Output of a DFT surrogate for possibly hypothetical materials (not first-principles results):

Ba₂Sr₃Ni₇Br₁₂F₁₂ (P4/nmm) by ML-r²SCAN+U and HSE06 => static dielectric constant κ 8.8
LiSrCuO2 (C2/c) by ML-r²SCAN => static dielectric constant κ 10.9
tarapacaite (potassium chromate(VI)) by ML-r²SCAN => static dielectric constant κ 6.8
Ca₂OSe (P4/nmm) by ML-r²SCAN and r²SCAN+rVV10 => static dielectric constant κ 12.8
Sr₉VCr₆P₄O₃₂ (P1) by ML-r²SCAN+U and HSE06 => static dielectric constant κ 15.5
cesium potassium erbium chloride (Cs₃K₉Er₄Cl₂₄) (Cmmm) by ML-r²SCAN+rVV10 => static dielectric constant κ 5.88
Al2InGaN4 (C2/m) by ML-r²SCAN => static dielectric constant κ 10.2
strontium magnesium titanium nitride (Sr₃MgTiN₄) (C2/m) by ML-r²SCAN => static dielectric constant κ 16.6
bismuth gallium telluride (BiGaTe₃) (R3̄) by ML-r²SCAN and r²SCAN+rVV10 => static dielectric constant κ 30.9
aluminum gallium chloride (AlGaCl₅) (P2₁) by ML-r²SCAN+U and HSE06 => static dielectric constant κ 5.15
cadmium calcium selenide (Cd₂CaSe₃) (Cc) by ML-r²SCANh => static dielectric constant κ 8.1
KNdSe2 (R-3m) by ML-r²SCAN and r²SCAN+rVV10 => static dielectric constant κ 11.9
rubidium potassium magnesium fluoride (RbK₂Mg₂F₇) (I4/mmm) by ML-r²SCAN+U and HSE06 => static dielectric constant κ 6.39
Ag2B6O9F2 (Cc) by ML-r²SCAN => static dielectric constant κ 5.33
Ni2MoO4 (P4122) by ML-r²SCAN+U and HSE06 => static dielectric constant κ 12.0
Cu5O2(TaO4)2 (P-1) by ML-r²SCAN and HSE06 => static dielectric constant κ 11.3